| Compound | Symmetry | Functional | vF,rms [×10⁵ m/s] |
|---|---|---|---|
| Hf2Cd5Pt5 | C2/m, no. 12 | ML-r2SCAN | 5.52 |